Estimated by a model fitted to DFT

Compound & Method & Remark & Result \\
\hline
F-43m CuBr(110) on F-43m GaP(100) & ML-predicted r²SCAN+rVV10 & - & interface separation energy 0.63 J/m² \\
P6$_3$/mmc Zn(0001)/Pm-3m RbCaF$_3$(100) interface & ML-predicted r²SCAN+rVV10 & this method failed a lab check: work of separation & interface separation energy 0.44 J/m² \\
Pbcn W2C(111) on P63/mmc Tm(0001) & ML-predicted r²SCAN+rVV10 & - & interface separation energy 3.98 J/m² \\
P6$_3$/mmc Ti$_2$GaC(0001)/P4/mmm FePt(101) interface & ML-predicted r²SCAN+rVV10 & - & interface separation energy 4.8 J/m² \\
Pm-3m AuZn(110)/P6/mmm HfB$_2$(10-11) interface & ML-predicted r²SCAN+rVV10 & - & interface separation energy 2.82 J/m² \\
Pm-3m Sr3SnO(110) on Fm-3m Al(110) & ML-predicted r²SCAN+rVV10 & - & interface separation energy 1.17 J/m² \\
I4/mmm NbGa$_3$(112)/R-3m Sb(01-15) interface & ML-predicted r²SCAN+rVV10 & - & interface separation energy 1.05 J/m² \\
Fm-3m Ir(110)/Pm-3m ScPt(110) interface & ML-predicted r²SCAN+rVV10 & - & interface separation energy 4.56 J/m² \\
Fm-3m HfN(100) on P-3m1 SrMg2As2(0001) & ML-predicted r²SCAN+rVV10 & this method failed a lab check: work of separation & interface separation energy 1 J/m² \\
Pd(111) on TiSi(110) (FeB type) & ML-predicted r²SCAN+rVV10 & this method has passed no lab check, and failed one on pairs that react & work of interfacial separation per unit area 3.94 J/m² \\
TiAl(101) on W-ended WC(0001) (tungsten carbide structure) & ML-predicted r²SCAN+rVV10 & this method has passed no lab check, and failed one on pairs that react & work of interfacial separation per unit area 4.6 J/m² \\
Cmcm ScGe(111)/Cmce CoGe$_2$(201) interface & ML-predicted r²SCAN+rVV10 & - & interface separation energy 2.06 J/m² \\
I4/mmm WSi$_2$(001)/P-6m2 InSe(0001) interface & ML-predicted r²SCAN+rVV10 & this method failed a lab check: work of separation & interface separation energy 0.42 J/m² \\
Fm-3m PtSn$_2$(111)/Pa-3 CoS$_2$(100) interface & ML-predicted r²SCAN+rVV10 & - & interface separation energy 0.86 J/m² \\
P6$_3$/mmc Pt$_2$B(0001)/Pnma Li$_3$PO$_4$(100) interface & ML-predicted r²SCAN+rVV10 & this method failed a lab check: work of separation & interface separation energy 0.82 J/m² \\
P4/nmm SrHCl(001)/P4/nmm LaOF(001) interface & ML-predicted r²SCAN+rVV10 & - & interface separation energy 1.06 J/m² \\
R-3m LiPb(01-12)/Fm-3m NaF(100) interface & ML-predicted r²SCAN+rVV10 & this method failed a lab check: work of separation & interface separation energy 0.39 J/m² \\
Pm-3m TbMg(100)/P6$_3$/mcm Ta$_5$N$_6$(0001) interface & ML-predicted r²SCAN+rVV10 & - & interface separation energy 3.04 J/m² \\
Pm-3m SrZrO$_3$(100)/Pm-3m KTaO$_3$(110) interface & ML-predicted r²SCAN+rVV10 & - & interface separation energy 1.12 J/m² \\
Fm-3m La(111)/Fm-3m MgSe(100) interface & ML-predicted r²SCAN+rVV10 & this method failed a lab check: work of separation & interface separation energy 1.17 J/m² \\
P-3m1 PtSe$_2$(0001)/I4/mmm Sr$_2$TiO$_4$(001) interface & ML-predicted r²SCAN+rVV10 & this method failed a lab check: work of separation & interface separation energy 0.44 J/m² \\
I-42d CdGeAs$_2$(110)/Fm-3m SrF$_2$(110) interface & ML-predicted r²SCAN+rVV10 & - & interface separation energy 0.55 J/m² \\
I4/mcm CoSn$_2$(100)/Cmcm BaPdS$_2$(110) interface & ML-predicted r²SCAN+rVV10 & this method failed a lab check: work of separation & interface separation energy 0.74 J/m² \\
I4/m Zr$_5$Te$_4$(110)/Pnma Ca$_2$Si(001) interface & ML-predicted r²SCAN+rVV10 & this method failed a lab check: work of separation & interface separation energy 1.33 J/m² \\